Machine-learning estimates for possibly hypothetical materials (not first-principles results)

1. Ta₂O (P3̄1m, no. 162), (112̄1) surface plane: ML-RPBE adsorption energy of CH3 by RPBE -0.1 eV
2. CoGe₂ (Fm3̄m, no. 225), (311) surface plane: an ML model of the study of adsorption in HSE06 (starting from r2SCAN's structures) adsorption energy of H by HSE06 -0.2 eV